# Estimates from a network trained on simulations for real and hypothetical materials (not calculations)

ML-r²SCAN+rVV10 gives a neutral Y vacancy in Ac2YSc12Sb9 (space group C2/m) (Y-rich) a formation energy of 1.70 eV.

ML-r²SCAN+U gives a neutral O vacancy in Sr3V2O6 (space group P-1) (O-rich) a formation energy of 5.81 eV.